Output of a DFT surrogate for materials that may not exist (not simulated directly):

With ML-r2SCAN+rVV10, we obtain for rhombohedral GaGeSiP in R3m an isotopically pure average lattice thermal conductivity at 300 K (r2SCAN, BTE) of 68 W/mK.
Calculations on monoclinic Na4YNbO6 in C2 with ML-r²SCAN yield a m_h* of 6.3 m_e.
Calculations on the (011) surface of Cs4NiPdSbP3 in Imm2 with ML-r²SCAN yield a specific surface energy of 0.19 J/m^2.
With ML-HSE06+SOC, we obtain for the In0.75Al0.0625Ga0.1875As/In0.25Al0.75As0.3125Sb0.6875 interface (substrate: AlSb(110)) (remark: this method failed a lab check) a CBO (second layer relative to the first layer) of 1.33 eV.
With ML-r²SCAN, we obtain for a-Ti0.63Mg0.18Hf0.11Sr0.08O1.74 (remark: a learned potential made the glass) a low-frequency dielectric constant of 23.1.
With ML-r²SCAN, we obtain for triclinic Sm2SiO4Se in P-1 a bulk modulus of 106 GPa.
With an ML model of the study of a defect (r2SCAN, against HSE06's band edges, with one trapped carrier's self-interaction removed), we obtain for a silicon dopant on a gallium site in monoclinic SrNdGaO4 in P21/c (remark: further charges may be stable) a defect formation energy E_f (E_F at midgap, most favorable chemical potentials) of -0.46 eV.
Calculations on tetragonal LaCe2UO8 in P42/mmc with ML-r2SCAN+U and HSE06 yield an ε_s of 28.3.
Calculations on the (001) surface of V6Ga2C in P4/nmm with ML-RPBE yield an adsorption energy of atomic chlorine at the GGA-RPBE level of -1.89 eV.
With ML-r2SCAN+U, we obtain for Al4Cr2O9 in P-3c1 a m_h* of 7.8 m_e.
Calculations on Ru3Rh on amorphous HfO2 with ML-r²SCAN (remark: a learned potential made the glass) yield a work of separation W_sep without relaxation of 1.93 J/m^2.
Calculations on a fluorine dopant on a sulfur site in trigonal AgScP2S6 in P-31c with ML-r2SCAN+rVV10 with HSE06 band edges (remark: further charges may be stable) yield a trap level E_t − E_v (0/-) of 1.41 eV.
With ML-r2SCAN+rVV10 with HSE06 band edges, we obtain for cubic PtP2(100) with a hexagonal CdS(10-10) overlayer a VBO (film relative to the substrate) of -0.90 eV.
With ML-r²SCAN, we obtain for the orthorhombic TiPd2(111) surface in Cmcm a specific surface energy of 1.83 J/m^2.
Calculations on rhombohedral Sr2La2Ag2PoSeF8 in R3 with ML-r²SCAN yield a m_h* of 1.21 m_e.
Calculations on monoclinic Mn8Zr2Ir in C2/m with ML-r²SCAN yield a plasma frequency ω_p of 1.82 eV.